Machine-learning estimates, not calculations

c-Si, aluminum–nitrogen complex (Al_Si–N_i) by estimated DFT-HSE06 => Eb (neutral defects, isolated defects minus complex) 1.64 eV